Neural-network predictions for known or invented materials

## junction between Zn₀.₈₁₂₅Cd₀.₁₈₇₅S₀.₁₈₇₅Se₀.₈₁₂₅ and AlAs₀.₄₃₇₅P₀.₅₆₂₅, pseudomorphic on ZnSe(001)
ML-HSE06 + spin-orbit coupling results
remark: this method failed a lab check
electron barrier from the first layer into the second: 0.05 eV

## junction between In₀.₇₅Al₀.₁₈₇₅Ga₀.₀₆₂₅As₀.₇₅Sb₀.₂₅ and ZnTe, pseudomorphic on GaSb(001)
ML-HSE06 + spin-orbit coupling results
remark: this method failed a lab check
electron barrier from the first layer into the second: 1.25 eV